Estimates for ideal, clean interfaces

| Crystal | Theory | Remark | Work of separation [J/m²] |
|---|---|---|---|
| KLaS2(10-11) (R-3m)/KF(100) (Fm-3m) junction | estimated r2SCAN+rVV10 | - | 0.3 |
| TbMg(100) (Pm-3m)/K2SO4(001) (Pnma) junction | estimated r2SCAN+rVV10 | this method failed a lab check: work of separation | 0.7 |
| Pm-3m ScPt(110) on I41/amd Mo2N(101) | estimated r2SCAN+rVV10 | - | 3.7 |
| I-42d ZnSnSb2(110) on Fm-3m KBr(110) | estimated r2SCAN+rVV10 | - | 0.4 |
| Ag2BaSnSe4(010) (I222)/PtS(101) (P42/mmc) junction | estimated r2SCAN+rVV10 | - | 0.9 |
| Si(100) (Fd-3m)/NaErS2(10-14) (R-3m) junction | estimated r2SCAN+rVV10 | - | 1.2 |
| HfH2(101) (I4/mmm)/SrSiO3(11-1) (C2/c) junction | estimated r2SCAN+rVV10 | this method failed a lab check: work of separation | 0.8 |
| BN(100) (F-43m)/KLaO2(10-14) (R-3m) junction | estimated r2SCAN+rVV10 | - | 3.3 |
| MoC(10-11) (P-6m2)/Au(110) (Fm-3m) junction | estimated r2SCAN+rVV10 | - | 2.8 |
| Al(111) (Fm-3m)/AlF3(10-11) (R-3c) junction | estimated r2SCAN+rVV10 | this method failed a lab check: work of separation | 0.6 |
| AlGaN2(100) (Pmc21) [wurtzite (11-20)]/CeO2(110) (Fm-3m) junction | estimated r2SCAN+rVV10 | - | 2 |
| Im-3m Mo(100) on C2/m Ga4GeO8(001) | estimated r2SCAN+rVV10 | this method failed a lab check: work of separation | 2.9 |
| interface between Ca(111) and rhenium diboride-type ReB2(10−10) | estimated r2SCAN+rVV10 | this method has passed no lab check, and failed one on pairs that react | 2.9 |
| SrO2(001) (I4/mmm)/Ca2Ge(001) (Pnma) junction | estimated r2SCAN+rVV10 | - | 1.6 |
| Ta3Al2C(100) (P4132)/Nb3S4(10-10) (P63/m) junction | estimated r2SCAN+rVV10 | - | 2.5 |
| P63/mmc WB2(0001) on F-43m GaSb(111)A | estimated r2SCAN+rVV10 | this method failed a lab check: work of separation | 2.8 |